Estimated by a model fitted to DFT

formula; symmetry; system; method; remark; result
HfO2; Pca21; As on O's site next to N on O's site; surrogate HSE06; -; complex binding energy (neutral defects, positive means attraction) 1.88 eV
3C-carborundum; -; diffusion of the Lu_{Si}-V_{Si} complex, q=-1; ML-r²SCAN; -; migration barrier 4.53 eV
wurtzite GaN; P63mc; O on N's site next to Re on Ga's site; ML-HSE06; shallow levels aren't counted; (3+/2+) CTL above the VBM 0.71 eV